Machine-learning estimates, not calculations

## P63/mmc Lu(10-11) on P63/mmc Tm(10-11)
surrogate r²SCAN+rVV10 results
work of separation: 2.58 J m⁻²

## rhombohedral Sb(0001) grown on cubic GaSb(110)
surrogate r²SCAN+rVV10 results
remark: this method failed a lab check: work of separation
work of separation: 0.23 J m⁻²

## tetragonal copper zinc germanium sulfide (001) with a pyrochlore bismuth ruthenate (100) overlayer
surrogate r²SCAN+rVV10 results
remark: this method failed a lab check: work of separation
work of separation: 1.34 J m⁻²

## cubic Cs(100) grown on hexagonal Ti$_{2}$InN(0001)
surrogate r²SCAN+rVV10 results
work of separation: 0.74 J m⁻²

## cubic DyH$_{2}$(111) grown on tetragonal MoO$_{2}$(101)
surrogate r²SCAN+rVV10 results
work of separation: 2.6 J m⁻²

## tetragonal SrGa$_{4}$(101) grown on tetragonal MoSi$_{2}$(001)
surrogate r²SCAN+rVV10 results
work of separation: 1.92 J m⁻²

## Fm-3m Pt(110) on Pm-3n Nb3Ge(100)
surrogate r²SCAN+rVV10 results
work of separation: 6.02 J m⁻²

## SiO$_{2}$(001) (I-42d) grown on orthorhombic SrGd$_{2}$O$_{4}$(001)
surrogate r²SCAN+rVV10 results
work of separation: 2.1 J m⁻²

## P21/m NbSe3(10-1) on P-421m BaS3(101)
surrogate r²SCAN+rVV10 results
remark: this method failed a lab check: work of separation
work of separation: 0.37 J m⁻²

## hexagonal BaAgP(0001) grown on tetragonal BaTiO$_{3}$(210)
surrogate r²SCAN+rVV10 results
work of separation: 1.07 J m⁻²

## monoclinic CoGe(001) grown on cubic Cu(111)
surrogate r²SCAN+rVV10 results
work of separation: 2.86 J m⁻²

## cubic Ti$_{2}$C(111) grown on rhombohedral B$_{6}$As(01-12)
surrogate r²SCAN+rVV10 results
remark: this method failed a lab check: work of separation
work of separation: 5.02 J m⁻²

## hexagonal Zn(0001) grown on cubic HfMo$_{2}$(100)
surrogate r²SCAN+rVV10 results
work of separation: 3.37 J m⁻²

## R-3m PtCoO2(0001) on R-3m RbErS2(10-14)
surrogate r²SCAN+rVV10 results
remark: this method failed a lab check: work of separation
work of separation: 2.13 J m⁻²

## Fd-3m LuRh2(100) on Fm-3m Cs2TeBr6(100)
surrogate r²SCAN+rVV10 results
remark: this method failed a lab check: work of separation
work of separation: 0.62 J m⁻²

## Ru(0001) on PdSi(011) (MnP structure)
surrogate r²SCAN+rVV10 results
remark: this method has passed no lab check, and failed one on pairs that react
work of separation: 3.87 J m⁻²